Rough figures, taken from calculations and perturbed at random

According to approximate HSE06, a complex of Ga replacing a Zr atom and a F_i interstitial in monoclinic ZrO2 (space group P21/c) (remark: Ga_Zr–F_i(+1) can rearrange into a lower defect; a lower state of Ga_Zr–F_i(+1) may be missing) has a transition level above valence band (+1/0) of 1 eV. According to approximate HSE06, a complex of carbon in place of one oxygen atom and substitutional magnesium on the silicon sublattice in α-quartz SiO2 (remark: C_O–Mg_Si(-3) may not be converged) has a (-2/-3) level measured from the valence band maximum of 6.65 eV. At the approximate HSE06 level, migration of interstitial Sb in LiTaO3 (space group R3c) (rhombohedral, charge +5) shows a migration enthalpy (within the (0 0 1) plane) of 3.91 eV. At the approximate HSE06 level, a complex of C at an Al site and Ca replacing an Al atom in α-Al2O3 shows a location of ε(-2/-3) above the valence band edge of 6.06 eV. At the approximate HSE06 level, the Ba_Hf substitutional defect paired with Cu at an interstitial site at nearest-neighbour distance in monoclinic HfO2 shows a stabilization energy of the pair in Ba_Hf(-2) + Cu_i(+1) → Ba_Hf–Cu_i(-1) of 0.97 eV. According to approximate HSE06, a complex of substitutional N on the As sublattice and an extra, interstitial Li atom in zinc-blende GaAs has a stabilization energy of the pair in N_As(0) + Li_i(+1) → N_As–Li_i(+1) of -0.34 eV. At the approximate HSE06 level, interstitially diffusing Li carrying total charge +1 in CdTe (space group F-43m) (zinc-blende) shows an energy barrier for diffusion (excluding formation) (in all three dimensions) of 0.24 eV. At the approximate HSE06 level, the Mg_Zn-Zn_i complex in wurtzite ZnO (remark: Mg_Zn–Zn_i(+2) has rearranged away from the named sites) shows a binding energy of the +2 complex of 0.15 eV. According to approximate HSE06, a vacancy on the Si sublattice with the S_Si substitutional defect as its nearest neighbour in silicon has a charge-conserving binding energy for S_Si(0) + v_Si(-1) → S_Si–v_Si(-1) of 2.6 eV. At the approximate HSE06 level, the nearest-neighbour pair of the Re_Mo substitutional defect and C substituting for S in 2H-MoS2 (space group P63/mmc) (remark: the donor level of Re_Mo is probably too deep) shows a binding energy (positive if they attract) (C_S(-1) + Re_Mo(+1) → C_S–Re_Mo(0)) of 0.63 eV. According to approximate HSE06, a complex of silicon substituting for lanthanum and an oxygen vacancy in A-type La2O3 has an energy of the -1/-2 transition above the valence band top of 4.76 eV. At the approximate HSE06 level, the nearest-neighbour configuration of the Si-on-Y substitution and Al at a site normally held by Y in cubic Y2O3 (space group Ia-3) shows a neutral-state association energy of 0.75 eV. According to approximate HSE06, a complex of the F_O substitutional defect and a single Li atom replacing Be at nearest-neighbour separation in wurtzite BeO (space group P63mc) has a complex binding energy with E_F at mid-gap of 1.15 eV. At the approximate HSE06 level, the nearest-neighbour configuration of Si substituting for Al and the Si_Al substitutional defect in rhombohedral perovskite LaAlO3 shows a binding energy of the +2 complex of -0.34 eV. At the approximate HSE06 level, a Hf_In substitution next to a F atom at an interstitial site in cubic In2O3 (remark: Hf_In–F_i can rearrange into a lower defect; F_i can rearrange into a lower defect) shows a binding energy (positive if they attract) (Hf_In(+1) + F_i(0) → Hf_In–F_i(+1)) of 0.48 eV. At the approximate HSE06 level, a nearest-neighbor pair of substitutional La on the Zr sublattice and Al in place of one Si atom in zircon, ZrSiO4 (remark: Al_Si–La_Zr(+2) can rearrange into a lower defect; the host may rearrange around Al_Si–La_Zr(+2); the host may rearrange around Al_Si–La_Zr(+1)) shows a transition level above valence band (+2/+1) of -0.02 eV.